# Surrogate-model predictions for materials that may not exist (not simulated directly)

With ML-DD-RSH-CAM, we obtain for a F vacancy in rhombohedral yttrium rhodium fluoride YRhF6 (space group No. 148) (remark: further charges may be stable) a trap level Et − Ev (0/+) of 4.2 eV.
Calculations on a Pb dopant on a Bi site in monoclinic Gd3BiS2O4 (space group No. 15) (growth conditions most conducive to defect formation) with ML-r2SCAN with HSE06 band edges (remark: further charges may be stable) yield an energy of defect formation with the Fermi level at the gap centre of -0.1 eV.
Calculations on a cubic CsF(100)/cubic CdS(110) junction with ML-r2SCAN+rVV10 (remark: this method failed a lab check) yield an ideal work of separation (W_sep) of 0.4 J m-2.
Calculations on trigonal CaO2H2(0001) on a monoclinic Pb2O3(100) substrate with ML-r2SCAN+rVV10 with HSE06 band edges yield a barrier height for holes going from CaO2H2 to Pb2O3 of -0.8 eV.
With ML-r2SCAN, we obtain for the amorphous Al2O3/largely disordered BaZr interface (remark: a learned potential made the glass; this method failed a lab check) an EWF of 3.1 eV.
Calculations on orthorhombic BaFe2OS2 (space group No. 59) (for T = 300 K) with ML-r2SCAN yield an isotope-pure lattice thermal conductivity (LTC) of 4 W/m-K.
Calculations on monoclinic potassium yttrium plutonium sulfide K2YPuS4 (space group No. 10) with ML-r2SCAN+rVV10 yield an incompressibility of 47 GPa.
With ML-HSE06, we obtain for HTi2N3 (space group Cmcm) a ΔHf of -1.2 eV per atom.